Estimates for ideal, clean interfaces

When Tl(0001) on a TeO2(101) substrate is calculated with surrogate r2SCAN+rVV10 (remark: this method failed a lab check: a work of adhesion's change between two substrates), the W_sep is 0.4 J/m².

We ran surrogate r2SCAN+rVV10 on P6/mmm ThNi2(0001) on Fm-3m Cs2ZrCl6(111) (remark: this method failed a lab check: work of separation) and found that its W_sep is 0.5 J/m².